Machine-learning estimates, not calculations

SiC (F-43m), O hopping via vacancies, 3C, on C's site, paired with a vacancy of C, charge -1 / ML-predicted HSE06 / migration barrier: 4.04 eV
ZnTe (F-43m), W migration by the vacancy mechanism, zinc-blende, on Zn's site, paired with a vacancy of Zn, charge 0 / ML-estimated r2SCAN / long-range migration barrier: 1.73 eV
HfO2 (Pca21), -3 state of B interstitial, polar orthorhombic / ML-HSE06 / kinetic barrier to long-range diffusion: 1.48 eV
GaP (F-43m), Ge interstitial, q = 0, zinc-blende / ML-r2SCAN / migration barrier: 0.78 eV
zinc-blende AlAs, mobile interstitial P [-1] / estimated HSE06 / energy barrier for diffusion (excluding formation): 0.99 eV
rutile SnO2, N on O's site next to interstitial Li / ML-estimated HSE06 / binding energy when E_F lies at the valence band's top: -1.06 eV
orthorhombic Si2N2O, F_N substitutional defect directly beside the Cr_i defect / ML-HSE06 / complex binding energy, F_N(+2) + Cr_i(+1) → F_N–Cr_i(+3): -1.3 eV
Hf0.5Zr0.5O2 in hafnia's polar orthorhombic form, with Hf and Zr in alternate (001) planes, W_Hf-V_O complex / estimated HSE06 (remark: shallow levels aren't counted) / +1/0 ionization level above the VBM: 3.78 eV
alpha-quartz SiO2 (P3221), nearest-neighbour pair of F at an interstitial site and one Cd atom in place of a host Si atom / ML-HSE06 (remark: shallow levels aren't counted) / energy of the -2/-3 transition above the valence band top: 4.21 eV
diamond cubic Si, Mg at a site normally held by Si and the Ga_Si substitutional defect side by side / ML-predicted HSE06 / binding energy in the neutral charge state: 1.35 eV
quartz-type GeO2, nearest-neighbor pair of selenium replacing an oxygen atom and fluorine at an oxygen site / surrogate HSE06 (remark: shallow levels aren't counted) / +2/+1 ionization level above the VBM: 0.82 eV
monoclinic Ga2O3, interstitial F next to interstitial O / ML-HSE06 / energy released by the reaction F_i(-1) + O_i(+1) → F_i–O_i(0): 1.04 eV